Surrogate-model predictions

When H migration by the interstitial mechanism in GaN in P63mc (wurtzite, charge -1) is calculated with surrogate HSE06 hybrid DFT, the migration barrier is 1.7 eV.